Estimates for ideal, clean interfaces

cubic TiIr3 (100) on a hexagonal VB2 (10-11) substrate; estimated r2SCAN+rVV10; work of separation per unit area: 4.77 J/m^2
tetragonal Mo2B (101) on a fcc Au (111) substrate; estimated r2SCAN+rVV10; work of separation per unit area: 3.28 J/m^2
tetragonal FePt (101) on a β-BeO2H2 (011) substrate; estimated r2SCAN+rVV10 (remark: this method failed a lab check: work of separation); work of separation per unit area: 0.64 J/m^2
fcc Pb (111) on a tetragonal TiAl3 (112) substrate; estimated r2SCAN+rVV10; work of separation per unit area: 1.52 J/m^2
hexagonal HfB2 (0001) on a cubic Laves phase PrPt2 (110) substrate; estimated r2SCAN+rVV10; work of separation per unit area: 4.66 J/m^2
Ni (001) coating on MoC (10−11) (tungsten carbide type); estimated r2SCAN+rVV10 (remark: this method has passed no lab check, and failed one on pairs that react); interface separation energy: 4.26 J/m^2
cubic ScS (100) on a hexagonal GaS (0001) substrate; estimated r2SCAN+rVV10 (remark: this method failed a lab check: work of separation); work of separation per unit area: 0.41 J/m^2
orthorhombic AlGaN2 (100) [wurtzite (11-20)] on an antiperovskite K3AuO (110) substrate; estimated r2SCAN+rVV10; work of separation per unit area: 0.89 J/m^2
Fm-3m LaH2(110) on I41/a BaMoO4(001); estimated r2SCAN+rVV10 (remark: this method failed a lab check: work of separation); work of separation per unit area: 0.97 J/m^2
cementite-type Cr3C (010) on a rhombohedral Ga2O3 (10-11) substrate; estimated r2SCAN+rVV10 (remark: this method failed a lab check: work of separation); work of separation per unit area: 3.79 J/m^2
cubic V3Ge (111) on a tetragonal TaP (101) substrate; estimated r2SCAN+rVV10; work of separation per unit area: 4.29 J/m^2
hexagonal Ti (10-10) on a tetragonal MnIr (101) substrate; estimated r2SCAN+rVV10; work of separation per unit area: 4.68 J/m^2
P63/mmc NbSe2(0001) on C2/c Nb2O5(001); estimated r2SCAN+rVV10 (remark: this method failed a lab check: work of separation); work of separation per unit area: 0.22 J/m^2
Fd-3m MgCu2(111) on P63/mmc Tb(10-11); estimated r2SCAN+rVV10; work of separation per unit area: 2.92 J/m^2
P42/mnm IrO2(110) on Cmcm VB(010); estimated r2SCAN+rVV10; work of separation per unit area: 4.63 J/m^2
MoSi2-type OsAl2 (001) on a rhombohedral RbLaS2 (0001) substrate; estimated r2SCAN+rVV10; work of separation per unit area: 0.16 J/m^2
trigonal SnS2 (0001) on a tetragonal AgGaS2 (110) substrate; estimated r2SCAN+rVV10; work of separation per unit area: 0.2 J/m^2
Pm-3m SrHg(110) on Pnma GdScO3(100); estimated r2SCAN+rVV10 (remark: this method failed a lab check: work of separation); work of separation per unit area: 1.23 J/m^2
Re(0001) on Si-ended Ti3SiC2(0001) (312 MAX structure); estimated r2SCAN+rVV10 (remark: this method has passed no lab check, and failed one on pairs that react); interface separation energy: 4.56 J/m^2
tetragonal CoPt (001) on a hexagonal Hf (10-10) substrate; estimated r2SCAN+rVV10; work of separation per unit area: 5.34 J/m^2
B2 PrMg (100) on a cubic ZrRu (111) substrate; estimated r2SCAN+rVV10; work of separation per unit area: 3.45 J/m^2
Im-3m Mo(111) on P63/mmc V2AlC(0001); estimated r2SCAN+rVV10; work of separation per unit area: 4.58 J/m^2
monoclinic NbAs2 (001) on a tetragonal Ga2AsP (112) [zincblende (110)] substrate; estimated r2SCAN+rVV10 (remark: this method failed a lab check: work of separation); work of separation per unit area: 1.82 J/m^2
I4/mcm TiSb2(112) on P4/mmm CuAu(110); estimated r2SCAN+rVV10; work of separation per unit area: 1.93 J/m^2
Sr (001) coating on MgGa2O4 (001) (spinel type); estimated r2SCAN+rVV10 (remark: this method failed a lab check: a work of adhesion's change between two substrates); interface separation energy: 1.18 J/m^2
fcc Ag (100) on a tetragonal HgCdTe2 (001) [zincblende (100)] substrate; estimated r2SCAN+rVV10 (remark: this method failed a lab check: work of separation); work of separation per unit area: 0.83 J/m^2
fcc Th (100) on a hexagonal InN (10-10) substrate; estimated r2SCAN+rVV10 (remark: this method failed a lab check: work of separation); work of separation per unit area: 2.89 J/m^2
Pd (001) coating on WO3 (−101) (monoclinic tungsten trioxide type); estimated r2SCAN+rVV10 (remark: this method failed a lab check: a work of adhesion's change between two substrates); interface separation energy: 0.65 J/m^2
Au(001) on WC-ended W2C(110) (ζ-Fe2N structure); estimated r2SCAN+rVV10 (remark: this method has passed no lab check, and failed one on pairs that react); interface separation energy: 3.06 J/m^2
R-3m MoB2(10-11) on P63/mmc Lu(0001); estimated r2SCAN+rVV10; work of separation per unit area: 4.77 J/m^2
fcc Cu (111) on a rhombohedral NaErS2 (10-11) substrate; estimated r2SCAN+rVV10 (remark: this method failed a lab check: work of separation); work of separation per unit area: 1.1 J/m^2
cubic YH2 (111) on a TiSi2 (010) (Fddd) substrate; estimated r2SCAN+rVV10; work of separation per unit area: 1.8 J/m^2